{"compound": "single-layer MoSe2/Sc(10-10) interface", "method": "ML-r2SCAN+rVV10", "unrelaxed work of adhesion [J/m²]": 2.92}
{"compound": "single-layer MoSSe (Se side down)/Ti2CCl2 interface", "method": "ML-r2SCAN+rVV10", "unrelaxed work of adhesion [J/m²]": 0.29}
{"compound": "monolayer GaTe on TiSe2", "method": "ML-r2SCAN+rVV10", "unrelaxed work of adhesion [J/m²]": 0.25}
{"compound": "single-layer BiOBr/Ta2Se interface", "method": "ML-r2SCAN+rVV10", "unrelaxed work of adhesion [J/m²]": 0.27}
{"compound": "monolayer SnSe2 on Pb(100)", "method": "ML-r2SCAN+rVV10", "unrelaxed work of adhesion [J/m²]": 0.65}
{"compound": "single-layer BiOBr/Pd(100) interface", "method": "ML-r2SCAN+rVV10", "unrelaxed work of adhesion [J/m²]": 0.80}
{"compound": "monolayer Bi2Se3 on ZrTe2", "method": "ML-r2SCAN+rVV10", "unrelaxed work of adhesion [J/m²]": 0.25}
{"compound": "single-layer BiOCl/Y(10-10) interface", "method": "ML-r2SCAN+rVV10", "unrelaxed work of adhesion [J/m²]": 5.31}
{"compound": "single-layer PbI2/ZrSiS interface", "method": "ML-r2SCAN+rVV10", "unrelaxed work of adhesion [J/m²]": 0.23}
{"compound": "single-layer WS2/In(101) interface", "method": "ML-r2SCAN+rVV10", "unrelaxed work of adhesion [J/m²]": 0.40}
{"compound": "single-layer WS2/HfTe2 interface", "method": "ML-r2SCAN+rVV10", "unrelaxed work of adhesion [J/m²]": 0.26}
{"compound": "single-layer PbI2/VSe2 interface", "method": "ML-r2SCAN+rVV10", "unrelaxed work of adhesion [J/m²]": 0.20}
{"compound": "monolayer WSSe (S side down) on Al(100)", "method": "ML-r2SCAN+rVV10", "unrelaxed work of adhesion [J/m²]": 0.39}
{"compound": "single-layer PtS2/As(0001) interface", "method": "ML-r2SCAN+rVV10", "unrelaxed work of adhesion [J/m²]": 0.28}
{"compound": "single-layer BiOBr/MoSi2(110) interface", "method": "ML-r2SCAN+rVV10", "unrelaxed work of adhesion [J/m²]": 0.51}
{"compound": "single-layer Sb2Te3/NiSi2(111) interface", "method": "ML-r2SCAN+rVV10", "unrelaxed work of adhesion [J/m²]": 0.59}